Approximate values from a learned model for possibly hypothetical materials

Calculations on AgAlPd [R-3m] with ML-DFT-PBEsol yield an energy of formation of -0.5 eV/atom.

Calculations on Cu(111) on NbC(001) (rock salt structure) with ML-r2SCAN+rVV10 (remark: this method failed a lab check) yield a work of separation of 2.4 J/m².

Calculations on the (010) surface of K2Tl3Cd5I15 [P21/c] with ML-DFT (r2SCAN) yield an ionization energy of 6.3 eV.

Calculations on non-crystalline Si0.77La0.23O1.885 with ML-DFT (r2SCAN) (remark: a learned potential made the glass) yield a formation energy of -3.1 eV/atom.